# Neural-network predictions for known or invented materials (not calculations)

Within ML-r2SCAN+rVV10, WZr2GaN in P4/mmm, no. 123 is found to have a resistivity × MFP, worst axis of 13.7 ×10⁻¹⁶ Ω m².